Estimates for ideal, clean interfaces

formula	theory	remark	ideal work of separation [J m-2]
Fe2B (211) [I4/mcm] covered by Pt (111) [Fm-3m]	estimated r²SCAN+rVV10	-	4.8
Ru (0001) deposited on Sc-terminated aluminium diboride-structured ScB2 (11−21)	estimated r²SCAN+rVV10	this method has passed no lab check, and failed one on pairs that react	3.2
LuPd (110) [Pm-3m] covered by Ru (10-11) [P6_3/mmc]	estimated r²SCAN+rVV10	-	4.1
Sb2Te3 (0001) [R-3m] covered by Se (10-10) [P3_121]	estimated r²SCAN+rVV10	-	0.2
V3Sn (110) [Pm-3n] covered by Pd (110) [Fm-3m]	estimated r²SCAN+rVV10	-	5.9
F-43m GaN(111)B on Fm-3m Rb2Se(111)	estimated r²SCAN+rVV10	-	1.2
ZnSiN2 (010) [Pna2_1] covered by HfO2 (110) [Fm-3m]	estimated r²SCAN+rVV10	-	2.2
SiGe (110) [F-43m] covered by YScO3 (001) [Pnma]	estimated r²SCAN+rVV10	-	2.1
Ag (111) deposited on wurtzite-structured BeO (11−20)	estimated r²SCAN+rVV10	this method failed a lab check: a work of adhesion's change between two substrates	0.5
Fm-3m DyH2(111) on P213 FeSi(100)	estimated r²SCAN+rVV10	this method failed a lab check: work of separation	2.7
NbC (100) [Fm-3m] covered by Rh (111) [Fm-3m]	estimated r²SCAN+rVV10	-	3.5
CuPd (110) deposited on rutile-structured MgF2 (100)	estimated r²SCAN+rVV10	this method failed a lab check: a work of adhesion's change between two substrates	0.4
Pnma Cr3C2(001) on Immm RbO(011)	estimated r²SCAN+rVV10	this method failed a lab check: work of separation	0.6
Pm-3m YPd3(100) on P63/mmc NiSb(10-11)	estimated r²SCAN+rVV10	-	3
Ag2SeO4 (011) [Fddd] covered by LaPd3 (110) [Pm-3m]	estimated r²SCAN+rVV10	this method failed a lab check: work of separation	2.6
ThRh3 (110) [Pm-3m] covered by PrB6 (111) [Pm-3m]	estimated r²SCAN+rVV10	-	3.5
Cu3TaS4 (100) [P-43m] covered by PrSF (001) [P4/nmm]	estimated r²SCAN+rVV10	-	0.9
P6/mmm NbB2(0001) on P63mc ZnO(10-10)	estimated r²SCAN+rVV10	this method failed a lab check: work of separation	3.2
P63/mmc Pm(0001) on R-3m RbLaS2(0001)	estimated r²SCAN+rVV10	this method failed a lab check: work of separation	0.3
ScGe (001) [Cmcm] covered by Hf3Si2 (111) [P4/mbm]	estimated r²SCAN+rVV10	-	2.8
CoAl(110) on SiO2(001) (α-cristobalite structure)	estimated r²SCAN+rVV10	this method failed a lab check: a work of adhesion's change between two substrates	2.1
NbRu (101) [P4/mmm] covered by Cu (110) [Fm-3m]	estimated r²SCAN+rVV10	-	3.9
Nb5B6 (010) [Cmmm] covered by Ni2Ge (100) [Pnma]	estimated r²SCAN+rVV10	-	4.1
I4/mmm Pt2Si(101) on I41/amd YVO4(100)	estimated r²SCAN+rVV10	this method failed a lab check: work of separation	0.7